Surrogate-model predictions

rutile TiO2, empty O lattice site and one Ti atom in an interstitial position side by side by ML-estimated HSE06 -> association energy for v_O(0) + Ti_i(+2) → v_O–Ti_i(+2) 0.75 eV
bixbyite Sc2O3, nearest-neighbor pair of a missing scandium atom and a chlorine atom occupying an oxygen site by ML-predicted HSE06 -> neutral-state association energy 6.07 eV
4H-SiC, Be_Si-Zn_C complex by estimated HSE06 -> binding energy (positive if they attract) (Be_Si(0) + Zn_C(+2) → Be_Si–Zn_C(+2)) 3.01 eV
α-Al2O3, W at an Al site paired with a Cl atom at an interstitial site by surrogate HSE06 -> neutral-state association energy 2.31 eV
quartz (SiO2) (P3221), Nb atom occupying a Si site next to P substituting for Si by ML-HSE06 -> binding energy of the pair in charge state -1 1.51 eV
Si-I, one B atom in place of a host Si atom directly beside one Ca atom in place of a host Si atom by ML-predicted HSE06 -> complex binding energy for total charge -2 0.26 eV
orthorhombic Si2N2O, complex of the Ga-on-Si substitution and the F-on-O substitution at nearest-neighbour separation by ML-HSE06 -> binding energy for F_O(-1) + Ga_Si(-1) → F_O–Ga_Si(-2) -0.29 eV
hexagonal La2O3, C on the La site beside an Al atom occupying a La site by ML-estimated HSE06 -> binding energy (positive if they attract) (Al_La(0) + C_La(-5) → Al_La–C_La(-5)) 0.48 eV